Within ML-r²SCAN+rVV10, single-layer WSi2N4 in contact with W(100) is found to have an unrelaxed W_sep of 1.07 J/m².

Within ML-HSE06+SOC, the Cd0.625Mg0.375S0.75Te0.25/InAs1−xPx (x = 0.5) heterojunction, (001) orientation, at the in-plane lattice constant of In0.125Ga0.875As (remark: this method failed a lab check) is found to have a conduction band offset E_c(InAs0.5P0.5) − E_c(Cd0.625Mg0.375S0.75Te0.25) of -0.30 eV.

Nb1 Pd2 Pt1 (No. 63) was studied in ML-DFT-PBEsol, where its K_0 equals 247 GPa.

Within ML-DFT (r2SCAN), Mg1 Si8 Ta3 (No. 191) is found to have a Drude plasma energy ħΩ_p of 3.64 eV.

A dilute Ti solute in C (P63/mmc) was studied in ML-r²SCAN+rVV10, where its solution energy relative to the elemental solute equals 4.46 eV.

Within ML-r²SCAN+rVV10, As and Ga on each other's sites in GaAs (F-43m) (charge: 0) is found to have a formation energy of a close antisite pair of 2.76 eV.

Within ML-DFT (r2SCAN), Cd in W at 400 K is found to have a free energy of grain boundary segregation of -1.47 eV.

Within ML-hybrid DFT (HSE06), Ca2 Lu2 O5 (No. 166) is found to have a predicted electronic band gap of 4.99 eV.